Machine-learning estimates, not calculations

gallium nitride, Sb dopant on a Ga site neighboring interstitial C ($\mathrm{Sb_{Ga}}$–$\mathrm{C_{i}}$) / ML-predicted HSE06 / binding energy (positive if they attract) (Sb_Ga(+2) + C_i(-1) → Sb_Ga–C_i(+1)) 1.27 eV
4H-silicon carbide, Ga dopant on a Si site neighboring interstitial Cu ($\mathrm{Ga_{Si}}$–$\mathrm{Cu_{i}}$) / estimated HSE06 / binding energy (positive if they attract) (Fermi level at mid-gap) 0.8 eV
monoclinic hafnium oxide (space group P2$_{1}$/c), W dopant on a Hf site neighboring interstitial Hf ($\mathrm{W_{Hf}}$–$\mathrm{Hf_{i}}$) / ML-HSE06 / binding energy (positive if they attract) (W_Hf(+1) + Hf_i(+3) → W_Hf–Hf_i(+4)) 0.55 eV